Task: estimate the ML-HSE06 + spin-orbit coupling result for the Ga₀.₅₆₂₅In₀.₄₃₇₅Sb/In₀.₂₅Al₀.₇₅As₀.₂₅Sb₀.₇₅ heterojunction on AlAs₀.₅₆₂₅P₀.₄₃₇₅(001) (remark: this method failed a lab check).
Answer: CBM of In₀.₂₅Al₀.₇₅As₀.₂₅Sb₀.₇₅ relative to In₀.₄₃₇₅Ga₀.₅₆₂₅Sb 0.1 eV

Task: estimate the ML-hybrid DFT (HSE06) result for LiCuAl₂S₄ (Cc, no. 9).
Answer: estimated energy gap 3.5 eV